# Neural-network predictions (not first-principles results)

| Compound | Space group | Case | Method | Remark | Result |
|---|---|---|---|---|---|
| gallium nitride Ga6N5 | P3m1 | neutral nitrogen-site vacancy (V_N), nitrogen chemical potential at its upper limit | ML-r²SCAN | - | formation energy 1.6 eV |
| amorphous Si43Mg39Al18 oxide | - | - | ML-HSE | a learned potential made the glass | predicted energy gap including band tails 5.4 eV |
| La4Ga3SnIrRu3 | I4mm | - | ML-r²SCAN | - | predicted bandgap 0.0 eV |
| BaMgMnS3 | Cmcm | - | ML-r²SCAN | - | electron band mass 0.7 m₀ |
| Ba2Mn2As2O | C2/m | (110) surface, from the bulk band edges | ML-r²SCAN | - | IP 3.3 eV |
| InGaAs2(001) contacted by ErGa3 | - | - | ML-r²SCAN | - | interfacial energy σ 0.1 J/m^2 |
| potassium iron molybdenum oxide K9FeMo6O24 | R-3 | - | ML-r2SCAN+U | - | effective mass (holes) 30 m₀ |
| MgPu(PO4)2 | C2/m | - | ML-HSE | - | predicted bandgap 2.9 eV |
| lanthanum manganese nickel carbide La2Mn4Ni3C3 | C2/c | - | ML-r²SCAN | - | E_f -0.2 eV per atom |
| amorphous Ge51Ni27Al22 oxide | - | - | ML-r2SCAN+rVV10 | a learned potential made the glass | density 4.2 g/cm3 |
| Li4Zn3S5 | R3m | F on S's site | an ML model of the study of a defect (r2SCAN, against HSE06's band edges) | further charges may be stable | mid-gap defect formation energy in the most favourable chemical-potential limit 1.1 eV |
| tungsten ditelluride (001)/lithium niobite (0001) interface | - | - | ML-r2SCAN+rVV10 with HSE06 band edges | this method failed a lab check | n-type Schottky barrier 2.2 eV |